Task: estimate the ML-r²SCAN+rVV10 with HSE06 band edges result for Ba2TiO4(010) [P2_1/c] with a Mo2GaC(0001) [P6_3/mmc] overlayer (remark: this method failed a lab check).
Answer: barrier height ΦBn 2.4 eV

Q: What does ML-r²SCAN give for CsPaWO6 [Imma, no. 74] (at a temperature of 300 K)?
A: The isotopically pure lattice thermal conductivity is 2.1 W/m-K.

Task: estimate the ML-r²SCAN+rVV10 result for bilayer NiGa2S4 (remark: this method failed a lab check).
Answer: work of separation W_sep 0.27 J/m²

Q: What does ML-r²SCAN give for paired Ti-on-V and V-on-Ti antisites in TiV2O7 [Pa-3, no. 205] (charge: 0)?
A: The energy required to interchange two atoms on nearby lattice sites is 1.5 eV.

Task: estimate the ML-r²SCAN+rVV10 result for Ni2Si(001) [Pnma] on BaNbO3(111) [Pm-3m] (remark: this method failed a lab check).
Answer: W_sep 3.3 J/m²

Q: What does ML-r²SCAN+rVV10 give for amorphous Se47Si29S16Te8 (remark: a learned potential made the glass)?
A: The Young's modulus is 13 GPa.

Task: estimate the ML-r²SCAN result for Sc3Rh2IrSn3 [P-62m, no. 189].
Answer: enthalpy of formation -0.9 eV/atom

Task: estimate the ML-HSE06+SOC result for MgHgO (Mg fraction 0.3125)/InAlN (In fraction 0.0625) on a (0001) ZnO substrate (remark: this method failed a lab check).
Answer: CBO (second layer − the first layer) 1.7 eV